{"formula": "tetragonal Ag2OSi2", "sg": "I4/mmm", "xc": "ML-r2SCAN meta-GGA", "mean linear thermal expansion at 300 K [ppm/K]": 15.3}
{"formula": "cubic potassium chloride (100) on top of cubic titanium nitride (100), lattice match 2", "xc": "ML-r2SCAN+rVV10", "remark": "this method failed a lab check", "work of separation [J/m²]": 0.38}
{"formula": "tetragonal CrO4Sn", "sg": "I41md", "xc": "ML-r2SCAN+U", "shear modulus [GPa]": 100}
{"formula": "P42/mnm RuO2(100) on Pnma GeS(100), fit 2", "xc": "ML-r2SCAN+rVV10 with HSE06 band edges", "remark": "this method failed a lab check", "electron barrier [eV]": 1.30}
{"formula": "triclinic MnO7STa2", "sg": "P-1", "xc": "ML-r2SCAN+U", "estimated band gap [eV]": 2.14}
{"formula": "trigonal AgS4ScTi", "sg": "P3m1", "xc": "ML-r2SCAN+rVV10", "energy of formation [eV/atom]": -1.43}
{"formula": "α-Al(100) on top of cubic LaPt2(111)", "xc": "ML-r2SCAN+rVV10", "remark": "this method failed a lab check", "work of separation [J/m²]": 3.06}
{"formula": "rhombohedral Al9Ni3Sc", "sg": "R32", "case": "(10-11) slab", "xc": "ML-r2SCAN meta-GGA", "work function [eV]": 4.22}